Compound	Space group	Method	Shear modulus [GPa]
Co1 O9 P3	P4/nmm	ML-r²SCAN	40.4